ML-r²SCAN+U gives Ba2GaWO6 (R-3m) a shear modulus of 63 GPa.
ML-r2SCAN predicts that Mg3Nb5 (P4/mmm) has a shear modulus of 36 GPa.
ML-r2SCAN gives AlMnSi14Y3 (P3m1) a shear modulus of 55 GPa.
ML-r2SCAN predicts that Be3CaO6Pt (R-3c) has a shear modulus of 71 GPa.